Crystal & Symmetry & System & Functional & Result \\
\hline
Si12NiP12Ir2 & P2/m & - & ML-r²SCAN & hydrostatic bulk modulus 101 GPa \\
Zr$_{2}$CoIr & P2$_{1}$/m & - & ML-r²SCAN & absorption of a small sphere in water (400 to 700 nm) 12 μm²/μm³ \\
Nb9Ga4Cu3Ir12Ru4 & R3m & - & ML-r²SCAN & unscreened plasma energy of free electrons 2.1 eV \\
MnSbF5 & P21/c & at 300 K & ML-r²SCAN & frequency below which heat is carried (90%) 242 cm-1 \\